a-S39Sb28Si33 / ML-r²SCAN+D3 (remark: a learned potential made the glass) / predicted band gap (tail states excluded) 1.6 eV